Surrogate-model predictions

[estimated HSE] h-BN (P63/mmc, no. 194), Mo dopant on a B site paired with a Si dopant on a B site (remark: shallow levels aren't counted): charge-state transition level (3+/2+) referenced to the VBM = 0.23 eV
[surrogate HSE] fluorite CaF2, Sc dopant on a Ca site paired with the Co interstitial: E_bind for Fermi level at the conduction band minimum (positive means attraction) = 0.19 eV
[ML-HSE] Si3N4 (P63/m, no. 176), Ge hopping between interstitial positions, β-phase, singly positive: migration barrier = 0.16 eV
[estimated HSE] 4H-SiC (P63mc, no. 186), In dopant on a C site paired with the N interstitial: E_bind for neutral defects (positive means attraction) = 1.02 eV
[ML-estimated HSE] diamond cubic Si (Fd-3m), Ga on Si's site next to interstitial vanadium (V, which isn't a vacancy): E_bind for neutral defects (positive means attraction) = 1.64 eV
[surrogate HSE] monoclinic HfO2 (P21/c), Ca on Hf's site next to interstitial Co: E_bind for neutral defects (positive means attraction) = 5.88 eV
[surrogate HSE] corundum (Al2O3), C dopant on an O site paired with a Se dopant on an O site (remark: shallow levels aren't counted): charge-state transition level (6+/4+) referenced to the VBM = 0.85 eV
[ML-predicted HSE] β-Ga2O3, Ga-on-O antisite paired with the Li interstitial (remark: shallow levels aren't counted): charge-state transition level (+/0) referenced to the VBM = 2.8 eV
[ML-estimated r²SCAN] NiSi2 (Fm-3m), F migration by the vacancy mechanism, fluorite-type, on Ni's site, paired with a vacancy of Ni: migration barrier = 2.75 eV
[ML-HSE] bixbyite In2O3, S dopant on an O site paired with a Se dopant on an O site (remark: shallow levels aren't counted): charge-state transition level (4+/2+) referenced to the VBM = 0.86 eV
[ML-estimated HSE] α-quartz SiO2 (P3221, no. 154), Ga dopant on an O site paired with the Be interstitial: E_bind for neutral defects (positive means attraction) = 2.7 eV
[ML-predicted HSE] wurtzite GaN, Ga-on-N antisite paired with the F interstitial: E_bind for Ga_{N}^4+ + F_{i}^- -> (Ga_{N}-F_{i})^3+ (positive means attraction) = 3.1 eV